ML-r2SCAN+rVV10 with HSE06 band edges gives In on Cd's site in Cs3Na3CdCl8 (space group R-3m) (remark: further charges may be stable) a transition level below conduction band (0/-1) of 1.5 eV.

ML-r2SCAN+rVV10 gives Fm-3m NdTe(100) on P42/mnm MoO2(101), fit 2 a shortest distance across of 2.2 Å.

ML-r2SCAN+rVV10 gives Ba9In2Bi2Te9 (space group P1, #1) a vibrational free energy (200 K) of -32 meV/atom.

ML-r²SCAN predicts that ScCo6Ga6 (space group Immm) has a spin polarisation at Fermi level of -33 %.

ML-r2SCAN+rVV10 gives CoAu5Se3 (space group P21/m, #11) a net magnetic moment of 0.00 μB per atom.

ML-r²SCAN gives the neutral O vacancy in Ba3Ti2O7 (space group C2221, #20) (in the oxygen-rich limit) a change of net moment of 0.0 μB.

ML-r2SCAN+rVV10 predicts that FrAuO2 (space group P4/mbm, #127) has a distance to the next conduction band of 0.2 eV.

ML-r²SCAN predicts that AlIrPdZn (space group I-4m2, #119) has a width of hyperbolic range of 0.00 eV.

ML-r²SCAN predicts that Cs2Np2(PO4)F7 (space group P21/c, #14) has a distance to the next valence band of its spin of 0.00 eV.

ML-r²SCAN predicts that Sr5InAu (space group Fddd, #70) has a reflectance (450 nm) of 51 %.

ML-r2SCAN with HSE06 band edges gives the WP2/GaN (0001) interface (remark: this method failed a lab check) a hole barrier of 2.4 eV.

ML-r²SCAN predicts that RbIn3Cr2O8(OH)6 (space group R-3m, #166) has an electron mass (along c) of 14 m_e.

ML-HSE06 + SOC gives the CdS/In0.5Ga0.5As interface, strained to CdS0.625Se0.375 (001) an estimated first layer's gap of 2.0 eV.

ML-r²SCAN predicts that TiV2B4 (space group Immm) has a mean sound speed of 7.2 km/s.

ML-r²SCAN predicts that Ba3Ag2In4 (space group C2/m, #12) has a colour CIELAB (L*) of 78.

ML-HSE06 predicts that Ba2Ce2AlGaS8 (space group P-3m1, #164) has a refractive index of 2.3.